Machine-learning estimates, not calculations

A pair made of Ta substituting for Zr and In substituting for Zr in baddeleyite (ZrO2) was studied in estimated HSE06, where its binding energy ((In_Zr-Ta_Zr)^{-} from In_Zr^{-} + Ta_Zr^{0}, > 0 is attractive) equals 0.06 eV.

A pair made of Mn at an interstitial site and substitutional Bi in c-Si was studied in surrogate HSE06, where its binding energy ((Bi_Si-Mn_i)^{2+} from Bi_Si^{+} + Mn_i^{+}, > 0 is attractive) equals -0.16 eV.

Vanadium (V, which isn't a vacancy) on C's site next to interstitial Mn in C (Fd-3m) was studied in ML-predicted HSE06, where its binding energy (Fermi energy at the conduction band edge, > 0 is attractive) equals 2.06 eV.

A pair made of N at an interstitial site and Al substituting for Si in 4H-SiC (P6_3mc, no. 186) was studied in ML-estimated HSE06, where its binding energy ((Al_Si-N_i)^{2+} from Al_Si^{0} + N_i^{2+}, > 0 is attractive) equals 1.42 eV.

C on As's site next to Ga on As's site in zinc-blende GaAs (F-43m) was studied in estimated HSE06, where its binding energy (neutral defects, > 0 is attractive) equals 0.67 eV.

A vacancy of Hf next to interstitial N in monoclinic HfO2 (P21/c) was studied in surrogate HSE06, where its binding energy (neutral defects, > 0 is attractive) equals 4.99 eV.

Within ML-predicted HSE06, Cd on Ga's site next to interstitial N in wurtzite GaN (P63mc) is found to have a binding energy ((Cd_Ga-N_i)^{2+} from Cd_Ga^{0} + N_i^{2+}, > 0 is attractive) of 1.79 eV.

A pair made of Mn at an interstitial site and W substituting for Zr in HfZrO4 (Pc, no. 7) (ordered alloy) was studied in estimated HSE06, where its binding energy ((W_Zr-Mn_i)^{5+} from W_Zr^{2+} + Mn_i^{3+}, > 0 is attractive) equals -0.32 eV.

A pair made of Te substituting for O and Fe substituting for Ga in beta-Ga2O3 was studied in surrogate HSE06, where its binding energy (neutral defects, > 0 is attractive) equals 0.18 eV.